ML estimates for known or invented materials:

ML-r2SCAN meta-GGA gives Cs4Cd2Ag2SnPt4 (R3m) an electron-phonon resistivity at 300 K of 40 μΩ·cm.

ML-r2SCAN meta-GGA predicts that CaO6TeTi (C2/m) (temperature: 300) has a κ_L (avg., isotopically pure, 300 K, r2SCAN-BTE) of 7 W m⁻¹ K⁻¹.

ML-r²SCAN, quasi-harmonic to first order predicts that magnesium nickel silicide (MgNi2Si) (Pmmn) has a r2SCAN-calculated average linear thermal expansivity at T = 300 K of 13 ×10⁻⁶ K⁻¹.

ML-HSE06 hybrid DFT predicts that an I vacancy defect in ILuO (P21/c) (remark: further charges may be stable) has a (0/+) defect level above the top of the valence band of 3.4 eV.

ML-HSE06 + spin-orbit coupling predicts that the ZnCdSe (Zn fraction 0.5)–AlAs heterointerface, coherently strained to (001)-oriented GaAs (remark: this method failed a lab check) has a valence-band edge of Zn0.5Cd0.5Se above that of AlAs of -0.3 eV.

ML-r2SCAN meta-GGA gives a BiSn/amorphous ZrO2 gate stack (remark: a learned potential made the glass) a work per unit area to separate the interface without relaxation of 0.3 J m-2.

ML-r2SCAN meta-GGA gives CLa2O5 (Cmcm) (remark: without LO-TO splitting) a top zone-centre optical mode of 1584 1/cm.

ML-r²SCAN+rVV10 with HSE06 band edges predicts that a Te interstitial in Mg3Se2Te (Cc) (remark: further charges may be stable) has a (0/+) defect level above the top of the valence band of 0.8 eV.

ML-r2SCAN meta-GGA predicts that non-crystalline SiO2–SrO–Y2O3 (83.9 mol% SiO2, 12.4 mol% SrO, 3.6 mol% Y2O3) (remark: a learned potential made the glass) has an energy of formation of -3.0 eV atom⁻¹.

ML-r²SCAN+rVV10 predicts that gallium bismuth selenide (Ga3BiSe6) (P-1) (remark: without LO-TO splitting) has a top zone-centre optical mode of 292 1/cm.

an ML model of a learned potential gives non-crystalline Si50S50 a ρ of 2.1 g/cm^3.

ML-r2SCAN meta-GGA predicts that MnRuN2 (R3m) has a Drude plasma energy ħΩ_p of 3.6 eV.

ML-r2SCAN meta-GGA predicts that Li2Ca(SO4)2 (C2/c) (remark: without LO-TO splitting) has a top zone-centre optical mode of 1212 1/cm.

ML-r²SCAN+rVV10 gives non-crystalline MgO–SiO2–B2O3 (56 mol% MgO, 34.1 mol% SiO2, 9.9 mol% B2O3) (remark: a learned potential made the glass) a ρ of 2.7 g/cm^3.

ML-r2SCAN meta-GGA gives non-crystalline La2O3–Ta2O5–HfO2 (33.1 mol% La2O3, 28.2 mol% Ta2O5, 38.7 mol% HfO2) (remark: a learned potential made the glass) a low-frequency dielectric constant of 21.

ML-r2SCAN meta-GGA gives the (001) surface of NiAgAl2 (Cmme) a surface energy of 1.1 J m-2.

ML-r²SCAN with HSE06 band edges gives a Ca contact on 3C-SiC (001) (remark: this method failed a lab check) a Φ_Bn of 0.5 eV.

ML-r2SCAN meta-GGA predicts that La/In site exchange in lanthanum indium iridium oxide (LaInIrO6) (P-31c) (charge: 0) has an energy required to interchange two atoms on nearby lattice sites of 1.4 eV.

ML-r²SCAN+U gives NiO6SeSr2 (P21/c) a hole effective mass of 2.0 m0.

ML-r2SCAN meta-GGA gives a (109) slab of Sc-Hf-Zn compound ScHf2Zn3 (P4/mmm) a WF of 4.1 eV.

ML-r²SCAN+U and HSE06 gives VFeCu4F18 (P-3m1) a high-frequency relative permittivity of 4.0.

an ML model of a dielectric-dependent hybrid + spin-orbit coupling predicts that the β-(In0.25Ga0.75)2O3–β-Al0.5In0.25Ga1.25O3 heterointerface, coherently strained to (−201)-oriented β-Al0.75Ga1.25O3 (remark: this method failed a lab check) has a conduction-band edge of β-Al0.5In0.25Ga1.25O3 above that of β-In0.5Ga1.5O3 of 0.5 eV.

ML-r²SCAN+U gives N2O7V (I4/mcm) a heat of formation of -0.9 eV atom⁻¹.

ML-r²SCAN+rVV10 predicts that non-crystalline SiO2–B2O3–ZrO2 (79.3 mol% SiO2, 14.9 mol% B2O3, 5.7 mol% ZrO2) (remark: a learned potential made the glass) has a formation energy E_f of -2.9 eV atom⁻¹.

ML-r²SCAN+rVV10 predicts that cesium rubidium magnesium chloride (Cs7RbMg8Cl24) (P63/mmc) (remark: without LO-TO splitting) has a top zone-centre optical mode of 385 1/cm.

ML-r2SCAN meta-GGA gives B4Ca4F22OSr2 (P2) (remark: without LO-TO splitting) a top zone-centre optical mode of 1177 1/cm.

ML-r2SCAN meta-GGA predicts that a (110) slab of magnesium zirconium nitride (MgZr6N8) (Fm-3m) has a WF of 3.0 eV.

ML-r2SCAN meta-GGA gives a (011) slab of lanthanum aluminum selenide (La3AlSe6) (Cmc21) an ionization potential (IP) of 5.2 eV.

ML-HSE06 hybrid DFT predicts that non-crystalline Ge26As11Te63 (at.%) (remark: a learned potential made the glass) has a predicted electronic gap not counting tail states of 1.3 eV.

ML-r²SCAN+rVV10 gives a (10-14) slab of sodium calcium chloride (NaCaCl3) (R3c) a surface energy of 0.4 J m-2.

ML-RPBE gives a (001) slab of silver bismuth telluride (Ag2Bi4Te7) (P-1) an E_ad of H using RPBE of 0.9 eV.

ML-r²SCAN+rVV10 gives O (P63/mmc) a mean linear CTE at 300 K of 26 ×10⁻⁶ K⁻¹.